Properties predicted by machine learning:

With ML-r2SCAN+rVV10, we obtain for neutral V_{Ti} in TiAlSe [P4/nmm, #129] (Ti-rich conditions) a formation energy of 2.53 eV.
With an ML model of a dielectric-dependent hybrid + SOC, we obtain for the PbZr₀.₇₅Ti₀.₂₅O₃–CaSnO₃ heterointerface, pseudomorphic on PbZr₀.₇₅Ti₀.₂₅O₃(001) (remark: this method failed a lab check) a valence-band offset (PbZr₀.₇₅Ti₀.₂₅O₃ minus CaSnO₃) of 1.52 eV.
Calculations on In0.25Ga0.75Sb/InAs on In0.75Al0.25As(110) with ML-HSE06 + SOC (remark: this method failed a lab check) yield a valence-band offset (In₀.₂₅Ga₀.₇₅Sb minus InAs) of 0.78 eV.
With ML-RPBE, we obtain for the (111) surface of MnP₂O₄ [I2₁3, #199] an E_ads(H) from RPBE of 0.34 eV.
Calculations on LaLuMgAl [F-43m] with ML-r2SCAN meta-GGA yield a bulk modulus B0 of 52 GPa.
With ML-HSE06 + SOC, we obtain for Si0.875Ge0.125/Al0.75Ga0.25As on GaAs(001) (remark: this method failed a lab check) a valence-band offset (Si₀.₈₇₅Ge₀.₁₂₅ minus Al₀.₇₅Ga₀.₂₅As) of 0.39 eV.
Calculations on the (100) surface of AlLiH₄ [P2₁2₁2, #18] with ML-r2SCAN meta-GGA yield a surface energy γ of 0.45 J m⁻².
Calculations on Al₀.₅₇Ti₀.₂₆Hf₀.₁₇O₁.₇₂ glass with ML-r2SCAN meta-GGA (remark: a learned potential made the glass) yield a static dielectric constant of 14.6.
Calculations on the AlGaSb (Al fraction 0.8125)–CdSTe (Te fraction 0.375) heterointerface, pseudomorphic on InAs(110) with ML-HSE06 + SOC (remark: this method failed a lab check) yield a valence-band offset (Al₀.₈₁₂₅Ga₀.₁₈₇₅Sb minus CdS₀.₆₂₅Te₀.₃₇₅) of 1.01 eV.
With ML-r2SCAN with HSE06 band edges, we obtain for N on S's site in AgInS2 [I-42d] (remark: further charges may be stable) a (-/0) defect level above the top of the valence band of 0.68 eV.
With ML-r2SCAN+rVV10, we obtain for TbO₄N [Aem2, #39] an electron effective mass of 3.7 m_0.
Calculations on the (010) surface of Sn₇Mn₂La₃ [Cmmm, #65] with ML-r2SCAN meta-GGA yield a surface energy γ of 0.78 J m⁻².